Neural-network predictions for known or invented materials (not first-principles results):

| Compound | Symmetry | Case | Method | Remark | Result |
|---|---|---|---|---|---|
| amorphous Si39Ge22S39 | - | - | ML-r2SCAN | a learned potential made the glass | dielectric constant κ (static) 11 |
| Nb(110)/Mo-ended Mo<sub>3</sub>Si(001) interface | - | - | ML-r2SCAN+rVV10 | this method failed a lab check | interface separation energy 4.4 J m-2 |
| Zn2Ag2SeSF2 | P4/nmm | - | ML-r2SCAN+rVV10 | - | modulus of rigidity (G) 21 GPa |
| CuMg<sub>2</sub>GaSe<sub>4</sub> | I-42m, no. 121 | - | ML-r2SCAN | - | lattice contribution to the thermal conductivity at 300 K (directional average, single isotope per element, r2SCAN + BTE) 6 W m⁻¹ K⁻¹ |
| Rb<sub>3</sub>HfCr<sub>3</sub>O<sub>8</sub> | R-3m, no. 166 | - | ML-HSE06 | - | predicted E<sub>g</sub> 4.3 eV |
| Ba3IrRuO7 | P63mc | Ru and Ba on each other's sites, charge: 0 | ML-r2SCAN | - | site-exchange energy for two neighboring atoms 4.7 eV |
| CuPd(110)/LaScO<sub>3</sub>(010) interface | - | - | ML-r2SCAN+rVV10 with HSE06 band edges | - | Schottky barrier Φ<sub>n</sub> 3.6 eV |
| glassy As<sub>11</sub>Sb<sub>6</sub>Se<sub>67</sub>Te<sub>16</sub> | - | - | an ML model of a learned potential | - | density (d) 4.7 g/cc |